Surrogate-model predictions

| Crystal | Method | Remark | W_sep [J/m2] |
|---|---|---|---|
| P63/mcm Hf5Si3(10-10) grown on P4mm BaTiO3(110) | estimated r²SCAN+rVV10 | this method failed a lab check: work of separation | 2.6 |
| Ag(001) on Si-ended Mo5Si3(110) (W5Si3 structure) | estimated r²SCAN+rVV10 | this method has passed no lab check, and failed one on pairs that react | 2.01 |
| Mg(0001)/TaN-terminated ε-TaN-structured TaN(11−21) interface | estimated r²SCAN+rVV10 | this method has passed no lab check, and failed one on pairs that react | 2.35 |
| P42/mnm ZnF2(100) on P212121 BeO2H2(001) | estimated r²SCAN+rVV10 | - | 0.92 |
| Fm-3m ThN(100) grown on Fm-3m YH2(111) | estimated r²SCAN+rVV10 | - | 1.17 |
| R-3c NaNO3(0001) grown on R-3 Y6WO12(10-11) | estimated r²SCAN+rVV10 | - | 0.72 |
| Pm-3m ZrRu(100) grown on Pm-3m Ti3InN(100) | estimated r²SCAN+rVV10 | - | 4.38 |
| Fm-3m TaC(100) on P63/mmc Be(0001) | estimated r²SCAN+rVV10 | - | 2.02 |
| Pnma Ni3B(011) grown on P2/c InTaO4(110) | estimated r²SCAN+rVV10 | this method failed a lab check: work of separation | 2.02 |
| P63/mmc Re(0001) grown on Fm-3m HoS(100) | estimated r²SCAN+rVV10 | - | 2.27 |
| Fm-3m Ag(110) on P4/mbm Nb3Si2(100) | estimated r²SCAN+rVV10 | - | 2.49 |
| Cmcm LaRh(010) on R3m KBrO3(11-20) | estimated r²SCAN+rVV10 | this method failed a lab check: work of separation | 1.83 |
| Ce(001) on TiB(101) (FeB structure) | estimated r²SCAN+rVV10 | this method has passed no lab check, and failed one on pairs that react | 3.35 |
| Fd-3m Si(100) grown on Pm-3m UO3(100) | estimated r²SCAN+rVV10 | - | 1.57 |
| F-43m InAs(110) grown on P42/mnm GeO2(110) | estimated r²SCAN+rVV10 | - | 0.9 |
| Imma Zn2SnO4(001) [spinel (100)] on F-43m CuI(100) | estimated r²SCAN+rVV10 | - | 0.94 |